Formula, Space group, Functional, Result
SrIr6O12, "P4/n, No. 85", ML-r²SCAN, vibrational contribution to the free energy at 1000 K -210 meV/atom
Hf6Sc6Zn4Ni5C21, "P-1, No. 2", ML-r²SCAN, average imaginary part of the interband relative permittivity (800–2500 nm) 23
Nb2Rh2GaSb, I-42d, ML-r²SCAN, mh* (DOS) 1.3 m_e
Li5AlSe4, "P-42m, No. 111", ML-r2SCAN shifted to the HSE06 gap, optical birefringence (λ → ∞) 0.010
Mg3Ti3Ga4As2Se18, "R3, No. 146", ML-r2SCAN with spin–orbit coupling, conduction-band spin splitting 1 meV
Ca4Ir, "P42/mmc, No. 131", ML-r²SCAN, volume 34 Å³ per atom
YCu5Si, "P4/mmm, No. 123", ML-r²SCAN, minimum unscreened plasma frequency 5.2 eV
In2Se2Te, "I41md, No. 109", ML-r2SCAN and r2SCAN+rVV10, ionic permittivity 3.0